LiMgP (No. 194), (10-10) facet, from the bulk band edges
functional: ML-r2SCAN meta-GGA
ionization energy: 3.58 eV

stack of two LuBiTe3 monolayers
functional: ML-r2SCAN+rVV10
remark: this method failed a lab check
interfacial work of separation: 0.283 J m-2

Ba2CaBi3O3 (P4mm)
functional: ML-DFT (PBEsol)
bulk modulus: 45.9 GPa

Se70P11Ge10Bi9 glass
functional: ML-r2SCAN with HSE06's shift
remark: a learned potential made the glass; this method failed a lab check
predicted band gap energy by the Tauc method: 1.58 eV

C10H17ON (P1)
functional: ML-r2SCAN+rVV10
m_h: 9.9 m₀

Ag2ZnSiTeO3 (Cm)
functional: ML-r2SCAN+rVV10
bulk modulus: 79 GPa

Sc5Co (No. 63)
functional: ML-r2SCAN meta-GGA
predicted E_g: 0.00 eV

CdSn2Sb2 (R-3m), (11-20) surface
functional: ML-r2SCAN+rVV10
surface energy per unit area: 0.54 J m-2

Sc7GaCu4Ag (No. 139)
functional: ML-r2SCAN meta-GGA
formation energy from the elements: -0.31 eV atom⁻¹

Ca2Ni2Ga (No. 15)
functional: ML-r2SCAN meta-GGA
plasma frequency: 2.75 eV

Na3Os2Sb5 (P-1), (101) surface
functional: ML-r2SCAN meta-GGA
DFT-r2SCAN CO adsorption energy: -2.13 eV

TaNb2In3Ni6O18 (Pna21)
functional: ML-r2SCAN+U
remark: without LO-TO splitting
maximum zone-center phonon frequency (no LO-TO splitting): 815 cm^-1

C24H22Br6Se6 (No. 2)
functional: ML-r2SCAN+rVV10
m_h: 3.8 m₀

Ta8SbSe (No. 51)
functional: ML-r2SCAN meta-GGA
formation energy from the elements: -0.19 eV atom⁻¹

Zr3N2 (No. 166)
functional: ML-PBEsol + SOC
resistivity ρ at 300 K: 36.6 μΩ cm

NiMgAgZn2 (No. 44)
functional: ML-r2SCAN meta-GGA
plasma frequency: 6.69 eV

PbTiO3/AgNbO3 on YScO3(001)
functional: an ML model of a dielectric-dependent hybrid + SOC
remark: this method failed a lab check
conduction band lineup (AgNbO3 measured from PbTiO3): -0.46 eV

monoclinic SrBiO3(10-1) on top of cubic IrP3(100)
functional: ML-r2SCAN+rVV10 with HSE06 band edges
valence band lineup (SrBiO3 measured from IrP3): -1.30 eV

SnPd2S4 (No. 11), (010) facet, from the bulk band edges
functional: ML-r2SCAN meta-GGA
ionization energy: 5.98 eV

WMo2N6 (No. 2)
functional: ML-r2SCAN meta-GGA
formation energy from the elements: -0.33 eV atom⁻¹

Pb(001) on top of KBr(110)
functional: ML-r2SCAN+rVV10 with HSE06 band edges
n-SBH: 2.45 eV

Al0.84Sc0.16O1.5 glass
functional: ML-r2SCAN meta-GGA
remark: a learned potential made the glass
static k value: 10.1

NbCo (No. 63), Co/Nb site exchange, charge: 0
functional: ML-r2SCAN meta-GGA
formation energy of a close antisite pair: 2.29 eV

ScCu on N-terminated diamond(001)
functional: ML-r2SCAN with HSE06 band edges
remark: this method failed a lab check
n-SBH: 3.62 eV